ML estimates for materials that may not exist (not simulated directly)

## KNaSiO<sub>3</sub> (space group C2/c, monoclinic)
ML-DFT (r2SCAN) results
static relative permittivity: 7

## SrSb<sub>2</sub>O<sub>6</sub> (space group C2/m, monoclinic)
ML-r2SCANh results
static relative permittivity: 8